Estimates for ideal, clean interfaces

Within ML-r2SCAN+rVV10, a cubic Fe4N (110)/cubic AlP (110) stack (remark: this method failed a lab check: work of separation) is found to have a work of interfacial separation of 2.45 J/m^2.
Within ML-r2SCAN+rVV10, an antiperovskite Ti3AlC (100)/α2-Ti3Al (10-10) stack is found to have a work of interfacial separation of 3.9 J/m^2.
Pm-3n Nb3Ge(111) on P21/c Co2Al9(101) was studied in ML-r2SCAN+rVV10, where its work of interfacial separation equals 3.9 J/m^2.
Within ML-r2SCAN+rVV10, a hexagonal Hf (10-11)/hexagonal Zr5Al3C (10-10) stack is found to have a work of interfacial separation of 3.28 J/m^2.
Within ML-r2SCAN+rVV10, Pnma Pt3Ge2(001) on I4/mcm Cr5B3(112) is found to have a work of interfacial separation of 3.32 J/m^2.
Within ML-r2SCAN+rVV10, a C40 NbGe2 (10-11)/tetragonal CuAl2 (101) stack is found to have a work of interfacial separation of 2.58 J/m^2.
Au (001) in contact with CrB-structured NbB (010) was studied in ML-r2SCAN+rVV10 (remark: this method has passed no lab check, and failed one on pairs that react), where its work of separation (WoS) equals 3.8 J/m^2.
Within ML-r2SCAN+rVV10, Fm-3m La(100) on F-43m GaAs(100) (remark: this method failed a lab check: work of separation) is found to have a work of interfacial separation of 3.22 J/m^2.
Within ML-r2SCAN+rVV10, Fm-3m Al(110) on Fm-3m Rb2Te(110) (remark: this method failed a lab check: work of separation) is found to have a work of interfacial separation of 0.43 J/m^2.
Within ML-r2SCAN+rVV10, a tetragonal Ni3P (100)/cubic CoSi (100) stack is found to have a work of interfacial separation of 3.61 J/m^2.
Within ML-r2SCAN+rVV10, Zr (0001) in contact with Sn-terminated orthorhombic perovskite-structured CaSnO3 (010) (remark: this method failed a lab check: a work of adhesion's change between two substrates) is found to have a work of separation (WoS) of 5.12 J/m^2.
a delafossite PtCoO2 (0001)/orthorhombic ThSe2 (101) stack was studied in ML-r2SCAN+rVV10 (remark: this method failed a lab check: work of separation), where its work of interfacial separation equals 3.03 J/m^2.
Within ML-r2SCAN+rVV10, a cubic LaPd3 (111)/hexagonal C (0001) stack is found to have a work of interfacial separation of 0.66 J/m^2.
Within ML-r2SCAN+rVV10, a hexagonal PbI2 (0001)/rhombohedral TlErS2 (0001) stack is found to have a work of interfacial separation of 0.18 J/m^2.
Within ML-r2SCAN+rVV10, a tetragonal Ga2AsP (100) [zincblende (110)]/cubic Cu3NbSe4 (100) stack is found to have a work of interfacial separation of 0.6 J/m^2.
Within ML-r2SCAN+rVV10, a cubic Pd13Te3 (111)/CsCl-type HoHg (111) stack is found to have a work of interfacial separation of 3.82 J/m^2.
a cubic AlAs (110)/cubic CdTe (110) stack was studied in ML-r2SCAN+rVV10, where its work of interfacial separation equals 0.49 J/m^2.
Within ML-r2SCAN+rVV10, a tetragonal TaTe4 (110)/cubic CdTe (110) stack (remark: this method failed a lab check: work of separation) is found to have a work of interfacial separation of 0.23 J/m^2.
a hexagonal Ti (10-10)/trigonal CaMg2Sb2 (10-11) stack was studied in ML-r2SCAN+rVV10 (remark: this method failed a lab check: work of separation), where its work of interfacial separation equals 1.72 J/m^2.
Within ML-r2SCAN+rVV10, a cubic LaRu2 (100)/tetragonal AlInAs2 (001) [zincblende (100)] stack (remark: this method failed a lab check: work of separation) is found to have a work of interfacial separation of 2.17 J/m^2.
Within ML-r2SCAN+rVV10, a β-Mn-type Mo3Al2C (100)/ferroelectric orthorhombic HfO2 (100) stack (remark: this method failed a lab check: work of separation) is found to have a work of interfacial separation of 2.29 J/m^2.
Within ML-r2SCAN+rVV10, a tetragonal HgCdTe2 (100) [zincblende (110)]/B1 NaI (100) stack is found to have a work of interfacial separation of 0.23 J/m^2.
a kagome CoSn (10-10)/trigonal PtSe2 (0001) stack was studied in ML-r2SCAN+rVV10, where its work of interfacial separation equals 1.33 J/m^2.
an α-Al (111)/B2 HoRh (111) stack was studied in ML-r2SCAN+rVV10, where its work of interfacial separation equals 3.6 J/m^2.
Within ML-r2SCAN+rVV10, Ni (111) in contact with Pb-terminated tetragonal perovskite-structured PbTiO3 (100) (remark: this method failed a lab check: a work of adhesion's change between two substrates) is found to have a work of separation (WoS) of 1.13 J/m^2.
Within ML-r2SCAN+rVV10, a SiC (110) [F-43m]/cubic SnF3 (110) stack is found to have a work of interfacial separation of 2.8 J/m^2.
P6222 TaGe2(10-10) on R-3m PtTe(0001) was studied in ML-r2SCAN+rVV10, where its work of interfacial separation equals 1.41 J/m^2.
Within ML-r2SCAN+rVV10, Sc(0001) on Pt-ended PtCoO2(0001) (delafossite structure) (remark: this method has passed no lab check, and failed one on pairs that react) is found to have a work of separation (WoS) of 7.01 J/m^2.
Within ML-r2SCAN+rVV10, a monoclinic Cu2SnS3 (010)/cubic CsBr (110) stack is found to have a work of interfacial separation of 0.43 J/m^2.
a cubic LuS (100)/kesterite Cu2ZnSnS4 (100) stack was studied in ML-r2SCAN+rVV10 (remark: this method failed a lab check: work of separation), where its work of interfacial separation equals 1.56 J/m^2.
Within ML-r2SCAN+rVV10, Pd (001) in contact with valentinite-structured Sb2O3 (100) (remark: this method failed a lab check: a work of adhesion's change between two substrates) is found to have a work of separation (WoS) of 0.93 J/m^2.
a tetragonal ZrH2 (112)/cubic Mo3Si (110) stack was studied in ML-r2SCAN+rVV10, where its work of interfacial separation equals 3.19 J/m^2.